Surrogate-model predictions for real and hypothetical materials

| Crystal | Space group | Case | Method | Remark | Result |
|---|---|---|---|---|---|
| rhombohedral Ti3PtN (11-20) | No. 167 | - | ML-r2SCAN | - | vacuum work function 2.91 eV |
| a-(HfO2)0.658(Nb2O5)0.168(La2O3)0.148(Y2O3)0.027 | - | - | ML-r²SCAN with HSE06's shift | a learned potential made the glass; this method failed a lab check | predicted E_g (Tauc) 4.55 eV |
| tetragonal Si2BP | No. 122 | at 300 K | ML-r2SCAN | - | κ_L (isotopically pure) 171 W/(m K) |
| orthorhombic Eu3AuO | No. 63 | - | ML-HSE06 | - | predicted energy gap 0.00 eV |